Estimates, from a fitted model

For each compound: ML-estimated bandgap [eV]; ML-estimated thermal conductivity [W/(m K)]; ML-estimated bulk modulus [GPa]
Li3Sc3VSb7O25: 3.2 4.1 149
TlBr0.92Cl0.08: 2.8 0.40 21.2
N0.3C5.7Cl6: 2.8 2.3 9.8
Cs2TiLi2S4 (space group P42/mcm): 3.1 1.1 21.4
Cu2CoSnTe4: 0.70 2.7 49.0
Y3Sc2Cu2S2O5: 2.5 4.5 114
In4SnSe7: 1.8 0.78 29.3
K2PdBr3.25Cl0.75: 1.7 1.0 13.5